Surrogate-model predictions

formula; space group; system; method; result
BeO; -; interstitial Pd atoms, q = +1, wurtzite; surrogate HSE06; long-range migration barrier 1.04 eV
GaAs; -; vacancy-mediated Cl_As (V_As partner) [+1], zinc-blende; ML-estimated r2SCAN; migration enthalpy 2.57 eV
4H-SiC; -; +2 state of diffusing W interstitials; ML-predicted r2SCAN; diffusion barrier 2.8 eV
Cu2O; -; Ru in interstitial configuration carrying total charge +3, cuprite; ML-estimated r2SCAN; migration enthalpy 1.26 eV
AlN; P63mc; substitutional Mn on the Al sublattice diffusing with a Al vacancy, q = -3, wurtzite; ML-estimated r2SCAN; kinetic barrier to long-range diffusion 2.38 eV
Si; -; interstitial Hf [+2], diamond-cubic; estimated HSE06; energy barrier for diffusion (excluding formation) 1.88 eV
orthorhombic Si2N2O; -; I(N) diffusing via V(N) carrying total charge +1; estimated HSE06; migration barrier 4.89 eV
Sc2O3; Ia-3; interstitial S atom carrying total charge -2, bixbyite; surrogate r2SCAN; energy barrier for diffusion (excluding formation) 1.9 eV